# A fitted model's guesses for real and hypothetical materials (not calculations)

We ran ML-r2SCAN+U on MgMnF4 in Cm and found that its CBM effective mass is 0.55 mₑ.
When SrMg₂As₂ (strontium magnesium arsenide) in Pnma is calculated with ML-r2SCAN+rVV10, the CBM effective mass is 0.43 mₑ.
When C₅H₆NiN₂O₆ in P2₁/c is calculated with ML-r2SCAN+U+rVV10, the CBM effective mass is 6.9 mₑ.
We ran ML-r2SCAN+rVV10 on CaPbMgTeO₆ in P2₁ and found that its CBM effective mass is 0.79 mₑ.
When BiTiO(AsO₄) in P1̄ is calculated with ML-r2SCAN+U, the CBM effective mass is 2.13 mₑ.
We ran ML-r2SCAN+U on FrH₂AsO₄ in Fdd2 and found that its CBM effective mass is 0.45 mₑ.
When C₁₀H₈I₂N₂Pd in C2/c is calculated with ML-r2SCAN+rVV10, the CBM effective mass is 4.4 mₑ.
When ordered Mg₀.₇₅Zn₀.₂₅Se in I4̄2m is calculated with ML-r2SCAN, without spin-orbit coupling, over all directions, the CBM effective mass is 0.204 mₑ.